These calculated values have been blurred a little, so none is exact

One Li atom in place of a host Mg atom and the Mg monovacancy on neighbouring sites in rock-salt MgO was studied in approximate HSE06, where its defect-pair binding energy for Li_Mg(0) + v_Mg(0) → Li_Mg–v_Mg(0) equals 1.5 eV.
A complex of substitutional Y on the Hf site and substitutional Sc on the Hf site at nearest-neighbour separation in monoclinic HfO2 was studied in approximate HSE06, where its position of the 0/-2 level above the VBM equals 1.36 eV.